Rough figures, taken from calculations and perturbed at random.

As for a pair made of fluorine on the oxygen site and nitrogen on the oxygen site in hexagonal lanthana (remark: a level of F_O(0) may be missing), the binding energy for neutral pair from neutral constituents (energy cost of separating the pair) with approximate HSE comes out at about 2.60 eV.
Q: What is the approximate HSE migration barrier in the (0 0 1) plane for Sᵢ diffusion in wurtzite aluminum nitride (P6₃mc, hexagonal, charge state -2) (remark: r2SCAN's barrier changed by +0.35 eV from the smaller supercell to the larger, so it may not be converged in the cell's size)? A: about 1.33 eV.
Question: For Mn migration by the vacancy mechanism in TiSi2 (Fddd, C54, on Ti's site, paired with a vacancy of Ti), what is the migration barrier height along [0 1 1] in approximate r²SCAN? Answer: about 4.65 eV.
According to approximate HSE, the binding energy for Fermi energy at the valence band edge (energy cost of separating the pair) for a pair made of arsenic on the germanium site and antimony on the germanium site in rutile germania equals about -0.1 eV.
Approximate HSE E_c − ε(0/2−) for a pair made of aluminum on the gallium site and an oxygen interstitial in IGZO (P2/m, monoclinic, an ordered alloy): 0.31 eV.
For a pair made of an arsenic substitutional and a boron substitutional in diamond cubic silicon (Fd-3m, cubic), we find the approximate HSE binding energy for neutral pair from neutral constituents (energy cost of separating the pair) to be 1.28 eV.
The predicted conduction band step from In₀.₅Ga₀.₅P to In₀.₅Al₀.₅P for the In₀.₅Al₀.₅P/In₀.₅Ga₀.₅P(001) interface, using approximate r²SCAN, is 0.35 eV.
Checked the approximate HSE metastable ε(−/2−) − E_v for F on O's site next to a vacancy of Hf in HfO2 (Pca21) (remark: F_O–v_Hf can rearrange into a lower defect) and got 1.8 eV.
At the approximate r2SCAN+rVV10 with HSE06 band edges level, the valence band step from the top layer to the bottom layer for monolayer BiOCl stacked on monolayer SnS (remark: this method failed a lab check: barrier for holes) is about 2.87 eV.
Within approximate r2SCAN (VASP, relaxed), the bulk-to-site segregation energy for As for Si in plane 4 (site 3, with 4 Si as neighbours) at a contact of amorphous Ti0.50Si0.50 on Si, wide sample 1 comes to -0.63 eV.
In the approximate r2SCAN+rVV10 with HSE06 band edges description of Fm-3m CsF(100) on Fm-3m PbSe(100), the valence band step from the substrate to the film is -4.5 eV.
We report the approximate HSE binding energy for neutral pair from neutral constituents (energy cost of separating the pair) for a pair made of a vacancy on the oxygen sublattice and a vacancy on the tin sublattice in tetragonal tin monoxide as about 1.6 eV.
Our approximate r2SCAN with HSE06 band edges estimate of the n-type Schottky barrier height for Ge (111) covered by Ti₃Pt₅ (remark: this method failed its lab check) is 0.46 eV.
The E_c − ε(0/−) obtained with approximate HSE for C on O's site next to Cl on O's site in alpha-Al2O3 (R-3c) (remark: C_O–Cl_O(-1) has rearranged away from the named sites) is 3.84 eV.
